Al1 Au2 Pt10 Rh2 (space group P422) / ML-r2SCAN / estimated bandgap 0.0 eV
Ag1 In1 Se4 Si1 (space group I-4) / ML-r2SCAN / CBM effective mass 0.21 m_0
Ga1 Pt1 Y1 (space group Pnma), (001) slab / ML-r2SCAN / specific surface energy 1.6 J/m²
tetragonal FePt (100)/tetragonal Cu2ZnSnSe4 (001) Schottky contact, fit 3 / ML-r²SCAN+rVV10 with HSE06 band edges (remark: this method failed a lab check) / Schottky barrier height for electrons 0.2 eV
1L SnS supported on Cd (0001) / ML-r²SCAN+rVV10 with HSE06 band edges (remark: this method failed a lab check) / Schottky barrier height for electrons 0.7 eV
Sr2GaSbO6 (space group I4/m), S on Sb's site / ML-HSE06 (remark: further charges may be stable) / (1+/0) thermodynamic transition level above the valence band edge 2.7 eV
FeRhTeO6 (space group P42nm) / ML-r2SCAN (remark: without LO-TO splitting) / top zone-centre optical mode 753 1/cm
CuHg2GaS4 (space group I-4) / ML-r²SCAN+rVV10 / average lattice thermal conductivity κL at 300 K without isotope scattering (Boltzmann transport equation, r2SCAN) 0.9 W m-1 K-1
beta-tellurium trioxide, (10-11) slab, from the bulk band edges / ML-HSE06 / IP 9.5 eV
N1 Pd2 Sb2 (space group Cmm2), (131) slab / ML-r2SCAN / specific surface energy 0.5 J/m²
Ac2 Mg1 O6 Sn1 (space group P21/c), (011) slab / an ML model of the study of adsorption in HSE06 (starting from r²SCAN's structures) / E_ads of OH (HSE06) 1.0 eV
CsAsS2 (space group R-3) / ML-HSE06 / electronic contribution to the dielectric constant 4.0
Cu1 H6 Sr2 (space group I4/mmm) / ML-r2SCAN / estimated bandgap 0.0 eV
interface of SrTi0.5Hf0.5O3 with Ca0.5Ba0.5TiO3 grown on KNbO3(001) / an ML model of a dielectric-dependent hybrid + spin-orbit coupling (remark: this method failed a lab check) / conduction-band edge of Ba0.5Ca0.5TiO3 above that of SrHf0.5Ti0.5O3 -0.9 eV
BaSn2As2 (space group R-3m), (11-26) surface / ML-r²SCAN+rVV10 / specific surface energy 0.5 J/m²
Ti4MnFe4Bi2O18 (space group P-1) / ML-r²SCAN+U and PBEsol+U / electronic contribution to the dielectric constant 7.1